1. (201)-oriented RhPd3Sb2 surface (C2/m, No. 12): ML-DFT (r2SCAN) surface formation energy 1.10 J m-2
2. (10-1)-oriented Cs3Li2CuSeS2 surface (P21/m, No. 11): ML-DFT (r2SCAN) surface formation energy 0.19 J m-2
3. Sr2V2Te2O11 (P21/m), (012) surface: ML-DFT (r2SCAN) surface formation energy 0.46 J m-2
4. (0001)-oriented Ce5AgSn3 surface (P63/mcm, No. 193): ML-DFT (r2SCAN) surface formation energy 0.87 J m-2